Compound	Theory	Remark	Density [g cm⁻³]
a-TiO2–HfO2 (91 mol% TiO2, 9 mol% HfO2)	ML-r2SCAN+rVV10	a learned potential made the glass	4.50